Machine-learning estimates, not calculations

Calculations on Mg substituting for Hf paired with an O interstitial in monoclinic HfO2 with estimated HSE06 yield an energy lowering upon pairing, Mg_Hf(-2) + O_i(-2) → Mg_Hf–O_i(-4) of -0.52 eV.
Calculations on Fe at an interstitial site complexed with Si-site vanadium in 4H-SiC with ML-estimated HSE06 (remark: shallow levels aren't counted) yield an acceptor level (0/−) above Ev of 2.71 eV.